ML-hybrid DFT (HSE06) predicts that the (100) surface plane of tetragonal silicon diselenide (SiSe2) in I-42d, tetragonal (from the bulk band edges) has an ionization potential (IP) of 7.29 eV. ML-hybrid DFT (HSE06) predicts that a (1-10)-oriented triclinic MnP2O7 surface in P-1, triclinic (from the bulk band edges) has an ionization potential (IP) of 9.97 eV. ML-hybrid DFT (HSE06) predicts that a (103)-oriented tetragonal Li6Ba8Zn2NF23 surface in I4/mmm, tetragonal (from the bulk band edges) has an ionization potential (IP) of 3.75 eV. ML-hybrid DFT (HSE06) predicts that the (10-11) surface plane of rhombohedral strontium hafnate (SrHfO3) in R-3c, rhombohedral (from the bulk band edges) has an ionization potential (IP) of 6.45 eV. ML-DFT (r2SCAN) gives the (0001) surface of SrSnO3 in R-3 (from the bulk band edges) an ionization potential (IP) of 3.84 eV. ML-hybrid DFT (HSE06) gives the (11-20) surface of CaTi2O5 in R3m (from the bulk band edges) an ionization potential (IP) of 7.46 eV. ML-hybrid DFT (HSE06) predicts that the (11-20) surface of Sr3LaInO6 in R-3c (from the bulk band edges) has an ionization potential (IP) of 4.68 eV. ML-hybrid DFT (HSE06) gives a (01-12)-oriented trigonal Bi2TeSe2 surface in P-3m1, trigonal (from the bulk band edges) an ionization potential (IP) of 5.36 eV. ML-DFT (r2SCAN) gives a (100)-oriented tetragonal CaTh(AsO4)2 surface in I-4m2, tetragonal (from the bulk band edges) an ionization potential (IP) of 8.02 eV. ML-r2SCAN+rVV10 gives a (001)-oriented orthorhombic Ga3Te9As3P4Se2 surface in Pnma, orthorhombic (from the bulk band edges) an ionization potential (IP) of 5.14 eV. ML-r2SCAN+rVV10 gives the (010) surface of Tl2ZrS3 in Imm2 (from the bulk band edges) an ionization potential (IP) of 4.97 eV. ML-DFT (r2SCAN) predicts that the (001) surface of AlPSe in P21/c (from the bulk band edges) has an ionization potential (IP) of 5.53 eV. ML-r2SCAN+rVV10 predicts that the (100) surface plane of cubic silver tantalum sulfide (Ag3TaS4) in P-43m, cubic (from the bulk band edges) has an ionization potential (IP) of 4.62 eV. ML-DFT (r2SCAN) gives a (110)-oriented tetragonal La4Sm2Sc3Cl3O12 surface in P4/mmm, tetragonal (from the bulk band edges) (remark: 4f levels left out) an ionization potential (IP) of 5.51 eV. ML-DFT (r2SCAN) predicts that the (10-10) surface plane of trigonal strontium metaniobate (SrNb2O6) in P-31m, trigonal (from the bulk band edges) has an ionization potential (IP) of 7.40 eV. ML-hybrid DFT (HSE06) gives the (131) surface of CaAl2Se2S2 in Cccm (from the bulk band edges) an ionization potential (IP) of 6.77 eV. ML-hybrid DFT (HSE06) predicts that the (110) surface plane of tetragonal bismuth molybdenum oxide (Bi2MoO6) in P42/mnm, tetragonal (from the bulk band edges) has an ionization potential (IP) of 6.55 eV. ML-hybrid DFT (HSE06) gives the (001) surface of SeO3 in C2/m (from the bulk band edges) an ionization potential (IP) of 10.45 eV. ML-hybrid DFT (HSE06) gives a (001)-oriented monoclinic KYGeO4 surface in P21, monoclinic (from the bulk band edges) an ionization potential (IP) of 5.69 eV. ML-DFT (r2SCAN) gives the (010) surface of BaSrGa2Se5 in Pca21 (from the bulk band edges) an ionization potential (IP) of 5.91 eV. ML-hybrid DFT (HSE06) predicts that a (201)-oriented triclinic Sr2Si3P4O18 surface in P1, triclinic (from the bulk band edges) has an ionization potential (IP) of 9.03 eV. ML-r2SCAN+rVV10 predicts that the (001) surface plane of tetragonal magnesium zinc sulfide (Mg3ZnS4) in P-4m2, tetragonal (from the bulk band edges) has an ionization potential (IP) of 6.59 eV. ML-DFT (r2SCAN) predicts that a (001)-oriented orthorhombic InHF2 surface in Pnnm, orthorhombic (from the bulk band edges) has an ionization potential (IP) of 6.31 eV. ML-hybrid DFT (HSE06) gives the (001) surface plane of monoclinic lutetium molybdenum oxide (LuMoO3) in P21/c, monoclinic (from the bulk band edges) an ionization potential (IP) of 4.44 eV.